an ML model of a dielectric-dependent hybrid with spin–orbit coupling predicts that the junction between β-AlGaO₃ and β-Al₀.₂₅In₀.₂₅Ga₁.₅O₃, pseudomorphic on β-Al₀.₂₅In₀.₂₅Ga₁.₅O₃(010) (remark: this method failed a lab check) has an electron barrier from the first layer into the second of -1.04 eV.
ML-r2SCAN+rVV10 with HSE06 band edges gives ZnSe(110) (F-43m) covered by YSi₂(10-10) (P6/mmm) (remark: this method failed a lab check) an electron barrier of 0.98 eV.
ML-r2SCANh predicts that Ba₃MgGe₂O₈ (#164) has an electronic permittivity of 3.33.
ML-r²SCAN predicts that TiNb₄B₆C (#12) has a shear modulus of 228 GPa.